Machine-learning estimates, not calculations

| formula | method | remark | work of separation [J/m²] |
|---|---|---|---|
| tetragonal NbGa3 (001)/cubic zinc aluminate (100) | estimated r²SCAN+rVV10 | this method failed a lab check: work of separation | 1.4 |
| hexagonal molybdenum diselenide (0001)/rhombohedral lithium cobalt oxide (0001) | estimated r²SCAN+rVV10 | - | 0.45 |
| Fm-3m ThP(100) on P42/mnm IrO2(100) | estimated r²SCAN+rVV10 | - | 3.3 |
| Fm-3m LaN(100) on F-43m AlSb(110) | estimated r²SCAN+rVV10 | - | 0.99 |
| P21/c MoO2(100) on Pm-3m TmAu(111) | estimated r²SCAN+rVV10 | - | 2.72 |
| cubic copper (100)/tetragonal zinc tin antimonide (100) | estimated r²SCAN+rVV10 | this method failed a lab check: work of separation | 1.57 |
| monoclinic magnesium metavanadate (001)/rhombohedral indium borate (10-11) | estimated r²SCAN+rVV10 | - | 1.08 |
| rutile-structured magnesium fluoride (101)/strontium (111) interface | estimated r²SCAN+rVV10 | this method failed a lab check: a work of adhesion's change between two substrates | 0.52 |
| P63/mmc Ti2AlC(0001) on P63/mmc NiAs(10-11) | estimated r²SCAN+rVV10 | - | 4.48 |
| tetragonal InGaAs2 (100) [zincblende (110)]/cubic cesium bromide (110) | estimated r²SCAN+rVV10 | - | 0.38 |
| cubic gallium antimonide (110)/cubic cesium hexachloroplumbate(IV) (110) | estimated r²SCAN+rVV10 | - | 0.74 |
| cubic TiRe (110)/trigonal CaMg2As2 (0001) | estimated r²SCAN+rVV10 | this method failed a lab check: work of separation | 1.79 |